Machine-learning estimates, not calculations

{"compound": "wurtzite GaN", "system": "complex of one Be atom in place of a host Ga atom and Te at a site normally held by N at nearest-neighbour separation", "method": "ML-HSE06", "binding energy with the Fermi level at the valence band's top [eV]": 2.19}
{"compound": "hexagonal La2O3", "system": "C_O-C_O complex", "method": "ML-estimated HSE06", "remark": "shallow levels aren't counted", "transition level above valence band (+8/+6) [eV]": 1.37}
{"compound": "α-Al2O3", "system": "Ag on Al's site next to C on O's site", "method": "ML-predicted HSE06", "complex binding energy for total charge +3 [eV]": 4.39}
{"compound": "anatase TiO2", "system": "Ca on Ti's site next to Y on Ti's site", "method": "ML-estimated HSE06", "remark": "shallow levels aren't counted", "transition level below conduction band (+1/0) [eV]": 2.69}
{"compound": "tungstenite (WS2)", "space_group": "P63/mmc", "system": "complex of Na replacing a W atom and a N atom at an interstitial site", "method": "surrogate HSE06", "stabilization energy of the pair in Na_W(-2) + N_i(0) → Na_W–N_i(-2) [eV]": 1.65}
{"compound": "3C-SiC", "system": "Al occupying one C site adjacent to the Pd-on-Si substitution", "method": "ML-predicted HSE06", "binding energy (positive if they attract) (Al_C(0) + Pd_Si(-1) → Al_C–Pd_Si(-1)) [eV]": 1.65}
{"compound": "monoclinic HfO2", "system": "complex of substitutional B on the Hf sublattice and C in place of one Hf atom", "method": "surrogate HSE06", "binding energy evaluated at the conduction band's bottom [eV]": -0.37}
{"compound": "wurtzite AlN", "system": "interstitial C atom and the Ni interstitial side by side", "method": "ML-predicted HSE06", "complex binding energy, C_i(-1) + Ni_i(0) → C_i–Ni_i(-1) [eV]": 1.38}
{"compound": "CoSi2", "space_group": "Fm-3m", "system": "Nb migration by the vacancy mechanism, fluorite-type, on Si's site, paired with a vacancy of Si", "method": "estimated r2SCAN", "energy barrier for diffusion (excluding formation) [eV]": 2.14}
{"compound": "wurtzite BeO", "space_group": "P63mc", "system": "B at a Be site paired with a C atom occupying an O site", "method": "ML-predicted HSE06", "remark": "shallow levels aren't counted", "thermodynamic charge transition level (-1/-3) from the valence band [eV]": 8.92}
{"compound": "zinc-blende CdTe", "system": "B_Cd substitutional defect immediately neighbouring Ga substituting for Cd", "method": "ML-estimated HSE06", "binding energy for E_F pinned at the conduction band's bottom [eV]": -0.18}
{"compound": "ZrO2", "space_group": "P42/nmc", "system": "migration of interstitial Ta, tetragonal, charge +4", "method": "ML-predicted r2SCAN", "migration energy [eV]": 2.27}
{"compound": "beta-Si3N4", "space_group": "P63/m", "system": "Re_Si-V_Si pair", "method": "ML-estimated HSE06", "binding energy of the neutral pair [eV]": 4.16}
{"compound": "bulk 2H-WSe2", "system": "cadmium on the tungsten site paired with substitutional phosphorus on the selenium sublattice", "method": "estimated HSE06", "remark": "shallow levels aren't counted", "-1/-2 level below the conduction band minimum [eV]": 0.45}
{"compound": "Y2O3", "system": "interstitially diffusing N, q = -1, bixbyite", "method": "ML-predicted r2SCAN", "activation energy for migration [eV]": 1.51}
{"compound": "hexagonal germanium oxide", "system": "interstitial vanadium next to a P-for-Ge substitution", "method": "ML-predicted HSE06", "complex binding energy (energy released on pairing) for P_Ge^+1 + vanadium_i^-1 -> (P_Ge-vanadium_i)^0 [eV]": 1.79}